# Machine-learning estimates (not simulated directly)

With ML-r²SCAN+rVV10, we obtain for monolayer MoSi2N4 on TaC(100) a Wad (unrelaxed) of 0.5 J/m^2. With ML-r²SCAN+rVV10, we obtain for monolayer SnSe2 on Mo(111) a Wad (unrelaxed) of 6.5 J/m^2. With ML-r²SCAN+rVV10, we obtain for ZrTe2/1L GaSe a Wad (unrelaxed) of 0.2 J/m^2. With ML-r²SCAN+rVV10, we obtain for Zr(0001)/1L InSe a Wad (unrelaxed) of 4.9 J/m^2. With ML-r²SCAN+rVV10, we obtain for Pd(100)/1L phosphorene a Wad (unrelaxed) of 3.1 J/m^2. Calculations on monolayer ZrS3 on Ru(11-20) with ML-r²SCAN+rVV10 yield a Wad (unrelaxed) of 5.1 J/m^2. With ML-r²SCAN+rVV10, we obtain for Hf(0001)/1L α-In2Se3 (tetrahedral In down) a Wad (unrelaxed) of 5.6 J/m^2. With ML-r²SCAN+rVV10, we obtain for monolayer PtS2 on 1T-TaSe2 a Wad (unrelaxed) of 0.3 J/m^2. With ML-r²SCAN+rVV10, we obtain for Ca2N/1L MoSe2 a Wad (unrelaxed) of 1.5 J/m^2. Calculations on Pd(110)/1L SnS2 with ML-r²SCAN+rVV10 yield a Wad (unrelaxed) of 2.0 J/m^2. With ML-r²SCAN+rVV10, we obtain for monolayer MoTe2 on Ni(100) a Wad (unrelaxed) of 1.5 J/m^2. With ML-r²SCAN+rVV10, we obtain for Pd(100)/1L WSSe (Se side down) a Wad (unrelaxed) of 1.3 J/m^2.